Estimated by a model fitted to DFT

compound  system  functional  binding energy (positive if they attract) (between neutral defects) [eV]
wurtzite ZnO  sodium atom occupying a zinc lattice site next to a fluorine interstitial  ML-predicted HSE06  1.42
baddeleyite-type HfO2  silicon atom occupying a hafnium lattice site next to a lithium interstitial  ML-estimated HSE06  1.8